Approximate values from a learned model for real and hypothetical materials

compound & symmetry & method & remark & ω_max(Γ) [cm^-1] \\
\hline
monoclinic KB₁₅N₁₅(N₃) & Pm, monoclinic & ML-r2SCAN+rVV10 & without LO-TO splitting & 1590 \\
GeAs2S & Pmn21 & ML-r2SCAN+rVV10 & without LO-TO splitting & 344 \\
monoclinic SrAg₃In & Cm, monoclinic & ML-r2SCAN & without LO-TO splitting & 162 \\
triclinic TiGa₂ & P1, triclinic & ML-r2SCAN & without LO-TO splitting & 288 \\
Ag2SiS3 & Cmc21 & ML-r2SCAN & without LO-TO splitting & 561 \\
C12H12HgI2N2 & P-1 & ML-r2SCAN+rVV10 & without LO-TO splitting & 3161 \\
Li4Al3Ge3O12Cl & P-43n & ML-r2SCAN & without LO-TO splitting & 911 \\
tetragonal BaCo₂O₃ & I4₁/amd, tetragonal & ML-PBE0 & without LO-TO splitting & 660 \\
orthorhombic K₆Si₉PPtAu₂ & Pmn2₁, orthorhombic & ML-r2SCAN & without LO-TO splitting & 535 \\
CsSmGeS4 & R3m & ML-r2SCAN+rVV10 & without LO-TO splitting & 418 \\
orthorhombic BaCuO₂ & Cmcm, orthorhombic & ML-r2SCAN & without LO-TO splitting & 561 \\
AcHAt2 & R3m & ML-r2SCAN+rVV10 & without LO-TO splitting & 763 \\
triclinic C₉H₉NO₂S & P-1, triclinic & ML-r2SCAN+rVV10 & without LO-TO splitting & 3244 \\
monoclinic Cs₈Cd₃Ge₃C₂₀ & C2/m, monoclinic & ML-r2SCAN & without LO-TO splitting & 2024 \\
Na2CeAcS4 & P2/m & ML-r2SCAN & without LO-TO splitting & 263 \\
monoclinic MgU₂In₂FeSe₈ & C2/c, monoclinic & ML-r2SCAN & without LO-TO splitting & 236 \\
monoclinic Na₂LiEr₂PaS₇ & P2, monoclinic & ML-HSEsol & without LO-TO splitting & 351 \\
triclinic YHo₃S₆ & P1, triclinic & ML-r2SCAN & without LO-TO splitting & 333 \\
trigonal MgScAsF₂ & P3m1, trigonal & ML-HSEsol & without LO-TO splitting & 411 \\
orthorhombic Na₃GaP₂ & Ibam, orthorhombic & ML-r2SCAN & without LO-TO splitting & 328 \\
monoclinic ZnAl₂HfN₄ & Pc, monoclinic & ML-r2SCAN & without LO-TO splitting & 787 \\
triclinic C₁₆H₁₂Br₂N₄Zn & P-1, triclinic & ML-r2SCAN+rVV10 & without LO-TO splitting & 3275 \\
rhombohedral HfZr₇O₈Se₈ & R3, rhombohedral & ML-r2SCANh & without LO-TO splitting & 615 \\
trigonal InAl₂BiSb₂ & P3m1, trigonal & ML-r2SCAN+rVV10 & without LO-TO splitting & 323 \\